These calculated values have been blurred a little, so none is exact

crystal  space group  system  functional  remark  result
β-Ga2O3  -  tin on the gallium site adjacent to lithium on the gallium site (SnGa–LiGa)  approximate HSE06  -  Eb (positive means attraction) for neutral pair from neutral constituents 3.28 eV
α-GaN  -  native gallium interstitial adjacent to boron on the gallium site (Ga_i–B_Ga)  approximate HSE06  the host may rearrange around B_Ga–Ga_i(-1)  Eb (positive means attraction) for (B_Ga-Ga_i)^-1 from B_Ga^0 + Ga_i^+1 + 2 e⁻ 3.86 eV
rutile GeO2  -  gallium on the germanium site adjacent to gallium on the germanium site (GaGe–GaGe)  approximate HSE06  -  Eb (positive means attraction) for (Ga_Ge-Ga_Ge)^-1 from Ga_Ge^-1 + Ga_Ge^0 0.14 eV
wurtzite AlN  P6_3mc  nitrogen-site vacancy adjacent to scandium on the aluminum site (VN–ScAl)  approximate HSE06  -  Eb (positive means attraction) for (Sc_Al-V_N)^-2 from Sc_Al^0 + V_N^-2 1.75 eV